The ML-estimated Young modulus associated with the Ir-Rh compound Ir0.3Rh0.7 (space group Fm-3m, no. 225) is 420 gigapascals.
Yes — the room-temperature ML-estimated formation enthalpy of tellurium(II) bromide is -0.44 eV per atom.